# Approximate values from a learned model for possibly hypothetical materials (not calculations)

[ML-PBEsol] Gd-Ag-Pt compound Gd3Ag4Pt2 (R3): resistivity at 300 K = 40.0 μΩ cm
[ML-r²SCAN] La-In-Ga compound La3InGa2 (P6/mmm): resistivity at 300 K = 102 μΩ cm
[ML-PBEsol] Co-Ti compound Co5Ti (Cmmm): resistivity at 300 K = 19.3 μΩ cm
[ML-r²SCAN] Ni-Cu-Pt compound NiCu2Pt (P4/nmm): resistivity at 300 K = 4.7 μΩ cm
[ML-r²SCAN] Th2Ti3GaN3 (Fm-3m): resistivity at 300 K = 50 μΩ cm
[ML-r²SCAN] Re-Ni-Ir-Pt compound Re2Ni9Ir3Pt4 (Pm-3n): resistivity at 300 K = 37.6 μΩ cm
[ML-r²SCAN] ordered ZrGe0.75Si0.25 (Pmm2): resistivity at 300 K = 24.9 μΩ cm
[ML-r²SCAN] MgRuBi (F-43m): resistivity at 300 K = 29.4 μΩ cm